Machine-learning estimates, not calculations

| formula | functional | remark | work of separation [J/m2] |
|---|---|---|---|
| YSi<sub>2</sub> (001) (I4<sub>1</sub>/amd) on top of FePt (001) (P4/mmm) | ML-estimated r2SCAN+rVV10 | - | 5.41 |
| Ir(001) on KCl(110) (rock salt structure) | ML-estimated r2SCAN+rVV10 | this method failed a lab check: a work of adhesion's change between two substrates | 0.65 |
| BaNbO<sub>3</sub> (100) (Pm-3m) on top of BAs (100) (F-43m) | ML-estimated r2SCAN+rVV10 | this method failed a lab check: work of separation | 2.01 |
| Ti<sub>2</sub>Se (110) (Pnnm) on top of HfTe<sub>2</sub> (0001) (P-3m1) | ML-estimated r2SCAN+rVV10 | - | 1.5 |
| Sm (0001) (P6<sub>3</sub>/mmc) on top of FeNi<sub>3</sub> (110) (Pm-3m) | ML-estimated r2SCAN+rVV10 | - | 3.71 |
| YCo<sub>5</sub> (10-10) (P6/mmm) on top of GeAsSe (001) (Pnna) | ML-estimated r2SCAN+rVV10 | this method failed a lab check: work of separation | 1.68 |
| HoS (100) (Fm-3m) on top of ZnIn<sub>2</sub>Te<sub>4</sub> (001) (I-4) | ML-estimated r2SCAN+rVV10 | this method failed a lab check: work of separation | 0.91 |
| rhombohedral MoB2-structured MoB<sub>2</sub> (01−12) covered by Cu (111) | ML-estimated r2SCAN+rVV10 | this method has passed no lab check, and failed one on pairs that react | 3.23 |
| BaMoO<sub>3</sub> (110) (Pm-3m) on top of Fe<sub>3</sub>O<sub>4</sub> (100) (Fd-3m) | ML-estimated r2SCAN+rVV10 | - | 1.72 |
| ZrAl<sub>3</sub> (001) (I4/mmm) on top of Ti<sub>2</sub>C (100) (Fd-3m) | ML-estimated r2SCAN+rVV10 | - | 2.68 |
| MnSe (100) (Fm-3m) on top of Cu<sub>3</sub>VS<sub>4</sub> (100) (P-43m) | ML-estimated r2SCAN+rVV10 | - | 1 |
| Cmcm La3TaO7(100) on F-43m TmNiSb(110) | ML-estimated r2SCAN+rVV10 | - | 1.18 |